Within ML-r2SCAN+U, Y2MnGaO8 in No. 88 (remark: without LO-TO splitting) is found to have a highest phonon wavenumber at q = 0 (without LO–TO splitting) of 777 cm^-1. Within ML-r2SCAN+rVV10, a D0a TaNi3 (100)/bcc Nb (110) junction (remark: this method failed a lab check) is found to have a work of separation W_sep of 4.86 J m-2. a B2 TbMg (100)/cubic BaTe (100) junction was studied in ML-r2SCAN+rVV10 (remark: this method failed a lab check), where its work of separation W_sep equals 0.82 J m-2. Ba6Mg2Zn4Sb3S6(201) in No. 12 was studied in ML-r²SCAN, where its ionization potential (IP) equals 3.07 eV.